ML-PBEsol predicts that orthorhombic Nb9Al2Bi (space group Cmcm) has a formation enthalpy of -0.11 eV/atom.
ML-r2SCAN+rVV10 predicts that rhombohedral KSmS2 (10-14) deposited on hexagonal PdSi (10-10), lattice match 2 (remark: this method failed a lab check) has a work of separation (WoS) of 0.89 J m-2.